ML estimates for known or invented materials (not simulated directly):

With ML-r2SCAN+U, we obtain for LaCrWO6 (P-31c) an elastic constant (C33) of 175 GPa.

Calculations on Mg3Mn3In13NiRu2 (R-3m, no. 166) with ML-DFT-r2SCAN yield an elastic constant (C33) of 115 GPa.

With ML-DFT-r2SCAN, we obtain for Lu3Ir3Ga8 (Immm, no. 71) an elastic constant (C33) of 191 GPa.

Calculations on La2TiIn (P4/mmm, no. 123) with ML-DFT-r2SCAN yield an elastic constant (C33) of 66 GPa.

Calculations on ZrAlIn3Pd4Pt5 (P-3m1, no. 164) with ML-DFT-r2SCAN yield an elastic constant (C33) of 251 GPa.

Calculations on ScGeTe3 (P-31m) with ML-r2SCAN+rVV10 yield an elastic constant (C33) of 24 GPa.

Calculations on Hf2ZnGe2 (C2/m, no. 12) with ML-DFT-r2SCAN yield an elastic constant (C33) of 225 GPa.

Calculations on ScMoB2 (Amm2) with ML-DFT-r2SCAN yield an elastic constant (C33) of 414 GPa.